Estimates, from a fitted model

# ML-estimated highest phonon frequency [cm⁻¹]; ML-estimated bulk modulus B [GPa]
orthorhombic LuGeAs<sub>4</sub> (Cmmm), 270 65
FeAl<sub>1.9</sub>Eu<sub>0.1</sub>O<sub>4</sub>, 810 198
BO (boron monoxide), 1500 43.1
V<sub>0.05</sub>Fe<sub>2</sub>Te<sub>0.95</sub>O<sub>6</sub>, 790 202
CsFe(SO<sub>4</sub>)<sub>2</sub>, 1300 32.6
AgHCCl<sub>4</sub>, 1800 10.6
Ba<sub>2</sub>ZnCrO<sub>6</sub>, 800 107
F<sub>4</sub>NaNbO, 900 31.0
ErMn<sub>3</sub>C<sub>3</sub>, 810 168
NdSiS, 380 82
SbTm(SeO<sub>4</sub>)<sub>2</sub>, 890 56
BaTaTe<sub>3</sub>, 190 36.6
ClMg<sub>2</sub>NaO<sub>6</sub>, 1100 62
Na<sub>2</sub>SnBr<sub>6</sub>, 230 13.0
Ta0.95W0.05O2, 770 228
AlAu<sub>3</sub>Ag<sub>6</sub>, 210 125
TiFeBi0.95Sm0.05PbO6 (No. 99), 710 91
Co<sub>2</sub>SiBr<sub>2</sub>O<sub>3</sub>, 950 41.4
orthorhombic Cs<sub>2</sub>P<sub>2</sub>Ge (Ibam), 420 18.1
ZnHO2, 3100 54
Sr<sub>1.98</sub>Ba<sub>0.02</sub>CaWO<sub>6</sub>, 820 125
PbPO<sub>3</sub>, 1100 54
FeAs<sub>2</sub>O<sub>4</sub>, 820 47.0
Cs2Ag3I3Cl2, 210 14.9